Estimates for ideal, clean interfaces

crystal; functional; remark; ideal work of separation [J/m^2]
CoSi (110) covered by Na (110); ML-r²SCAN+rVV10; this method has passed no lab check, and failed one on pairs that react; 1.5
Pm-3m TbMg (111)/I4_122 CdAs2 (100) interface; ML-r²SCAN+rVV10; this method failed a lab check: work of separation; 2.5
MoN (0001) covered by Mg (0001); ML-r²SCAN+rVV10; this method has passed no lab check, and failed one on pairs that react; 3.1
Pbca ZnAs(010) on Fm-3m LiBr(110); ML-r²SCAN+rVV10; -; 0.3
P4mm PbTiO3 (100)/F-43m CuBr (110) interface; ML-r²SCAN+rVV10; -; 0.4
I41/amd YSi2(101) on C2/c LaNbO4(010); ML-r²SCAN+rVV10; this method failed a lab check: work of separation; 1
Fddd Sc2Se3 (001)/P-3m1 SnSe2 (0001) interface; ML-r²SCAN+rVV10; -; 0.3
P-3m1 Ba3MgNb2O9(11-20) on Cmcm Al2TiO5(010); ML-r²SCAN+rVV10; -; 1.9